Estimated by a model fitted to DFT

monoclinic HfO$_{2}$, Br$_\text{O}$–Se$_\text{O}$ complex
functional: estimated HSE
pairing energy for (Br$_\text{O}$-Se$_\text{O}$)$^{5+}$ from Br$_\text{O}^{+}$ + Se$_\text{O}^{4+}$ (energy released on pairing): 0.06 eV